Estimated by a model fitted to DFT

compound & symmetry & case & theory & remark & result \\
\hline
α-calcium fluoride & - & oxygen–titanium complex (OF–TiCa) & ML-estimated HSE06 & - & E$_{bind}$ (> 0 is attractive) for $\mathrm{O_{F}}$′ + $\mathrm{Ti_{Ca}}^{×}$ → ($\mathrm{O_{F}}$–$\mathrm{Ti_{Ca}}$)′ 0.47 eV \\
BN & F-43m & Hf on B's site next to Nb on B's site & ML-estimated HSE06 & shallow levels aren't counted & charge-state transition level (1-/2-) referenced to the VBM 5.71 eV \\
zinc(II) oxide & - & germanium–manganese complex ($\mathrm{Ge_{Zn}}$–$\mathrm{Mn_{i}}$) & ML-predicted HSE06 & - & E$_{bind}$ (> 0 is attractive) for E$_{F}$ at the VBM -2.35 eV \\
zinc-blende InP & F-43m & B on In's site next to Zn on In's site & ML-HSE06 & - & E$_{bind}$ (> 0 is attractive) for $\mathrm{B_{In}}^{×}$ + $\mathrm{Zn_{In}}$′ → ($\mathrm{B_{In}}$–$\mathrm{Zn_{In}}$)′ -0.05 eV \\
beta-gallium(III) oxide & C2/m & indium–iron complex ($\mathrm{In_{Ga}}$–$\mathrm{Fe_{i}}$) & ML-predicted HSE06 & - & E$_{bind}$ (> 0 is attractive) for $\mathrm{In_{Ga}}^{×}$ + $\mathrm{Fe_{i}}^{•}$ → ($\mathrm{In_{Ga}}$–$\mathrm{Fe_{i}}$)$^{•}$ -0.04 eV \\
alpha-quartz silicon dioxide & - & lutetium–hydrogen complex ($\mathrm{Lu_{Si}}$–$\mathrm{H_{i}}$) & ML-predicted HSE06 & - & E$_{bind}$ (> 0 is attractive) for $\mathrm{Lu_{Si}}$′ + $\mathrm{H_{i}}^{•}$ → ($\mathrm{Lu_{Si}}$–$\mathrm{H_{i}}$)$^{×}$ 2.16 eV \\
cubic zinc sulphide & - & phosphorus–lithium complex ($\mathrm{P_{S}}$–$\mathrm{Li_{i}}$) & ML-HSE06 & shallow levels aren't counted & charge-state transition level (1+/0) referenced to the VBM 0.27 eV \\
gallium(III) nitride & - & copper–oxygen complex (CuGa–ON) & estimated HSE06 & shallow levels aren't counted & acceptor ionization energy (0/1-) 1.2 eV \\
θ-aluminum oxide & - & hafnium–selenium complex (HfAl–SeO) & surrogate HSE06 & - & E$_{bind}$ (> 0 is attractive) for $\mathrm{Hf_{Al}}^{×}$ + $\mathrm{Se_{O}}^{×}$ → ($\mathrm{Hf_{Al}}$–$\mathrm{Se_{O}}$)$^{×}$ 0.38 eV \\
A-lanthana & - & lithium–antimony complex (LiLa–SbLa) & surrogate HSE06 & - & E$_{bind}$ (> 0 is attractive) for $\mathrm{Li_{La}}^{×}$ + $\mathrm{Sb_{La}}^{••}$ → ($\mathrm{Li_{La}}$–$\mathrm{Sb_{La}}$)$^{••}$ 0.6 eV \\
zinc-blende GaAs & F-43m & As on Ga's site next to In on Ga's site & ML-estimated HSE06 & - & E$_{bind}$ (> 0 is attractive) for neutral pair from neutral constituents 0.08 eV \\
rutile stannic oxide & P4$_{2}$/mnm & fluorine–strontium complex (FO–SrSn) & estimated HSE06 & - & E$_{bind}$ (> 0 is attractive) for $\mathrm{F_{O}}^{•}$ + $\mathrm{Sr_{Sn}}^{•}$ → ($\mathrm{F_{O}}$–$\mathrm{Sr_{Sn}}$)$^{••}$ 0.62 eV \\
bixbyite In2O3 & Ia-3 & Hf on In's site next to Sb on In's site & ML-predicted HSE06 & - & E$_{bind}$ (> 0 is attractive) for E$_{F}$ at the CBM -0.63 eV \\
Y2O3 & Ia-3 & Ni migration by the interstitial mechanism, bixbyite, charge +1 & ML-r2SCAN & - & migration barrier 0.93 eV \\
tetragonal zirconium dioxide & - & interstitial gallium diffusion, +3 charge state & surrogate r2SCAN & - & migration barrier 1.89 eV \\
monoclinic HfO2 & P21/c & Sc on Hf's site next to Te on O's site & ML-HSE06 & - & E$_{bind}$ (> 0 is attractive) for $\mathrm{Sc_{Hf}}$′ + $\mathrm{Te_{O}}$′′ → ($\mathrm{Sc_{Hf}}$–$\mathrm{Te_{O}}$)′′′ 0.23 eV \\